Estimates, from a fitted model

Right, the ML-estimated linear expansion coefficient of KSrCl3 is 24 ppm/K.
At room temperature, Bi2Ga4O8.25S0.75 has an ML-estimated band gap of 3.1 eV.
The ML-estimated elastic constant c44 of Zr0.7Y0.3O1.909 (room temperature) is 62 gigapascals.
Lab notebook, p. 12: ErSbSBr4, ML-estimated enthalpy of formation = -1.28 eV/atom
CsAuI4; ML-estimated energy gap; 0.63 eV
LuPdTe4 (space group No. 216) sample notes — ML-estimated volume per atom should be 27 Å³.
Table 1. Selected properties of Ga1.8Fe0.2Se2O7. ML-estimated band gap energy: 3.1 eV
Typical value at room temperature, ML-estimated shear modulus of RbFeAs2O7: 29.9 GPa
For comparison, ZrWO4 has an ML-estimated band gap of 1.84 eV.
<!-- Fe3Sn2P4 ML-estimated thermal conductivity κ: 0.062 W/(cm K) -->
OK so DyZn0.04Mn1.96 has an ML-estimated bulk modulus K of 76 GPa.
One useful number: Ba3Sn0.3Sc2.7Se8 has an ML-estimated fundamental band gap of 1.35 eV.